Estimated by a model fitted to DFT

corundum-type gallium oxide (11−20)–platinum(001) interface by ML-estimated r2SCAN+rVV10 (remark: this method failed a lab check: a work of adhesion's change between two substrates) → work of separation W_sep 1.42 J m-2
Im-3m potassium(111) on top of Pm-3m AuZn(100) by ML-estimated r2SCAN+rVV10 → work of separation W_sep 1.29 J m-2
Fddd titanium digermanide (111) on top of Pnma InSbS3(001) by ML-estimated r2SCAN+rVV10 (remark: this method failed a lab check: work of separation) → work of separation W_sep 0.53 J m-2
Pm-3m NbRh3(110) on P4/mbm Nb3Si2(110) by ML-estimated r2SCAN+rVV10 → work of separation W_sep 5.43 J m-2
Fm-3m cobalt disilicide (111) on top of R-3m PdCoO2(01-12) by ML-estimated r2SCAN+rVV10 → work of separation W_sep 2.37 J m-2
Fm-3m aluminum(110) on top of Immm V3B4(110) by ML-estimated r2SCAN+rVV10 → work of separation W_sep 3.15 J m-2
P6/mmm LaGa2(0001) on top of R-3 La4Ti3O12(0001) by ML-estimated r2SCAN+rVV10 (remark: this method failed a lab check: work of separation) → work of separation W_sep 1.33 J m-2
Mo-terminated trimolybdenum silicide (110)–ruthenium(0001) interface by ML-estimated r2SCAN+rVV10 (remark: this method has passed no lab check, and failed one on pairs that react) → work of separation W_sep 5.22 J m-2
R-3m Bi4Se3(0001) on top of P63/mmc thallium indium disulfide (10-10) by ML-estimated r2SCAN+rVV10 (remark: this method failed a lab check: work of separation) → work of separation W_sep 0.3 J m-2
C2/m SrBi2O4(100) on top of I-42m Cu2CdSiTe4(110) by ML-estimated r2SCAN+rVV10 → work of separation W_sep 0.42 J m-2
Pm-3m ZrRu(111) on top of I4/mcm Cr5B3(001) by ML-estimated r2SCAN+rVV10 → work of separation W_sep 4.86 J m-2
R-3m Sb2Te2Se(0001) on top of P-3m1 calcium magnesium nitride (0001) by ML-estimated r2SCAN+rVV10 → work of separation W_sep 0.45 J m-2
Pm-3m ZrRu(100) on Fm-3m Cs2TeBr6(111) by ML-estimated r2SCAN+rVV10 (remark: this method failed a lab check: work of separation) → work of separation W_sep 1.93 J m-2
Pm-3m MgAu(111) on top of Fm-3m hafnium carbide (100) by ML-estimated r2SCAN+rVV10 → work of separation W_sep 1.78 J m-2
P4/mmm TiAlN2(001) [rock salt (100)] on P-6m2 NbN(10-12) by ML-estimated r2SCAN+rVV10 → work of separation W_sep 3.74 J m-2
P63/mmc lanthanum(0001) on top of P6/mmm SrAg5(11-21) by ML-estimated r2SCAN+rVV10 → work of separation W_sep 1.93 J m-2
Fm-3m Co2MnGe(110) on top of Cmc21 strontium bismuth tantalate (100) by ML-estimated r2SCAN+rVV10 (remark: this method failed a lab check: work of separation) → work of separation W_sep 1.74 J m-2
I41md niobium phosphide (001) on top of R-3m boron suboxide (01-12) by ML-estimated r2SCAN+rVV10 (remark: this method failed a lab check: work of separation) → work of separation W_sep 4.19 J m-2
Fm-3m LaTe(100) on P42/mnm IrO2(110) by ML-estimated r2SCAN+rVV10 → work of separation W_sep 3.66 J m-2
Fm-3m aluminum(111) on top of P-6m2 LiPd(10-10) by ML-estimated r2SCAN+rVV10 → work of separation W_sep 3.35 J m-2
I4/mcm tribarium silicate (110) on top of R-3c indium fluoride (01-12) by ML-estimated r2SCAN+rVV10 → work of separation W_sep 2.16 J m-2
I4/mmm bismuth oxyselenide (101) on top of I4mm PZT 50/50 (110) [perovskite (100)] by ML-estimated r2SCAN+rVV10 → work of separation W_sep 0.92 J m-2
Pm-3m VRh3(110) on top of I4/mcm dimolybdenum boride (001) by ML-estimated r2SCAN+rVV10 → work of separation W_sep 5.26 J m-2
P63/mmc strontium(10-10) on top of Pbam Y4C5(010) by ML-estimated r2SCAN+rVV10 → work of separation W_sep 1.76 J m-2